# A fitted model's guesses (not calculations)

We ran ML-r²SCAN+D3 on a-Ge24Si12S64 (remark: a learned potential made the glass) and found that its estimated gap without tail states is 2.39 eV.
When a-Ge15As9Te42Se34 is calculated with ML-HSE06 (remark: a learned potential made the glass), the estimated gap without tail states is 1.65 eV.
When amorphous 70.1SiO2·29.9Y2O3 is calculated with ML-r2SCAN (remark: a learned potential made the glass), the estimated band gap Eg including band-tail states is 4.67 eV.
When amorphous 70.8Ga2O3·17.9Y2O3·11.3MgO is calculated with ML-HSE06 (remark: a learned potential made the glass), the estimated band gap Eg including band-tail states is 4.35 eV.
When a-Al0.48Si0.42Sr0.1O0.847N0.542 is calculated with ML-r2SCAN (remark: a learned potential made the glass), the estimated band gap Eg including band-tail states is 3.28 eV.
When a-Ga19Si23As11Te38Se9 is calculated with ML-r²SCAN+D3 (remark: a learned potential made the glass), the estimated gap without tail states is 1.42 eV.
We ran ML-HSE06 on amorphous Si68Mg13Al10Sc9 oxynitride with 31% N (remark: a learned potential made the glass) and found that its estimated band gap Eg including band-tail states is 4.33 eV.
We ran ML-HSE06 on a-Si21Sb45Te23Se11 (remark: a learned potential made the glass) and found that its estimated gap without tail states is 1.36 eV.
We ran ML-HSE06 on a-Ge37Si13Sb13Se37 (remark: a learned potential made the glass) and found that its estimated gap without tail states is 1.61 eV.
We ran ML-r²SCAN+D3 on a-Sb31Te32S37 (remark: a learned potential made the glass) and found that its estimated gap without tail states is 1.18 eV.
When amorphous 49.3Al2O3·46.3MgO·4.5TiO2 is calculated with ML-HSE06 (remark: a learned potential made the glass), the estimated band gap Eg including band-tail states is 4.78 eV.
We ran ML-HSE06 on amorphous 72.6SiO2·22.3Al2O3·5.1Ta2O5 (remark: a learned potential made the glass) and found that its estimated band gap Eg including band-tail states is 5.37 eV.
When a-Ge25Sb6Te25S44 is calculated with ML-HSE06 (remark: a learned potential made the glass), the estimated gap without tail states is 1.98 eV.
When a-Ge47Si12Se24S17 is calculated with ML-HSE06 (remark: a learned potential made the glass), the estimated gap without tail states is 1.77 eV.
We ran ML-HSE06 on amorphous 53.8Ta2O5·30.8SiO2·15.4MgO (remark: a learned potential made the glass) and found that its estimated band gap Eg including band-tail states is 4.73 eV.
When amorphous Si88Al8Ta4 oxide is calculated with ML-r2SCAN (remark: a learned potential made the glass), the estimated band gap Eg including band-tail states is 4.59 eV.
We ran ML-r²SCAN+D3 on a-Si5As8Sb27Se60 (remark: a learned potential made the glass) and found that its estimated gap without tail states is 1.61 eV.
When a-Ge8Si22Sb31Se39 is calculated with ML-HSE06 (remark: a learned potential made the glass), the estimated gap without tail states is 1.67 eV.
We ran ML-r2SCAN on a-La0.51Si0.49O1.496N0.166 (remark: a learned potential made the glass) and found that its estimated band gap Eg including band-tail states is 3.82 eV.
We ran ML-HSE06 on amorphous As76Al24 oxynitride with 32% N (remark: a learned potential made the glass) and found that its estimated band gap Eg including band-tail states is 3.48 eV.
We ran ML-r2SCAN on amorphous 98.5SiO2·1.5Y2O3 (remark: a learned potential made the glass) and found that its estimated band gap Eg including band-tail states is 5.25 eV.
When amorphous As56Si10Se22Te12 is calculated with ML-HSE06 (remark: a learned potential made the glass), the estimated gap without tail states is 1.81 eV.
When a-Al9Ge77As14 is calculated with ML-r²SCAN+D3 (remark: a learned potential made the glass), the estimated gap without tail states is 1.44 eV.
When a-Ge36Te49Se15 is calculated with ML-HSE06 (remark: a learned potential made the glass), the estimated gap without tail states is 1.35 eV.